Estimates, from a fitted model

Columns: ML-estimated highest zone-center phonon frequency [cm⁻¹]; ML-estimated bulk modulus [GPa]; ML-estimated thermal conductivity [W m⁻¹ K⁻¹]; ML-estimated melting temperature [K]
Y$_3$PO$_7$ is 1000 148 2.4 2230
Ga$_4$C$_3$ is 750 141 10 1389
KNb$_{0.96}$Ta$_{0.04}$Si$_3$O$_9$ (P-6c2, no. 188) is 1200 72 2.6 1610
Ca3Sm2Mg6Te3O21 is 760 141 2.1 1978
NdCo3(FeO3)4 is 680 203 5.7 1704
AlLaSb is 310 63 11 1734
SrErO$_3$ is 640 120 3.2 2307
CsZrNO (I4/mcm) is 830 65 2.5 1572
NaP$_2$O$_4$ is 1200 27.1 2.6 712
Li$_{0.9312}$N$_{0.0388}$Co$_{0.42}$Mn$_{1.61}$O$_4$ is 670 125 3.3 1460
AlBSe$_3$ is 840 33.9 2.9 999
NaAsC$_2$ is 1700 19.9 4.9 754
MnPSe$_{1.89}$S$_{1.11}$ is 560 33.2 6.1 1070
Sr$_2$NiWO$_{1.5}$S$_{4.5}$ is 710 63 1.4 1415
SiFeBi$_{0.69}$Sm$_{0.31}$PbO$_6$ is 950 91 1.7 1287
H$_4$NbIO$_4$ is 3200 23.0 1.6 682
BaB$_2$Cl$_8$ is 770 15.8 0.8 477
FeCsTe$_2$ is 240 17.3 1.6 1068
N2H16ZnC8Se0.06O1.94 is 3400 11.1 1.8 367
PtNa$_2$Cl$_4$ is 340 17.0 1.1 710
CdSO3 is 1000 52 1.9 976
InAuS4 is 420 33.7 2.7 936
Si$_3$SnB$_4$S$_{13}$ is 950 23.3 1.9 902
Tb$_2$La$_2$Na$_2$Te$_4$S$_3$ is 260 38.8 0.9 1470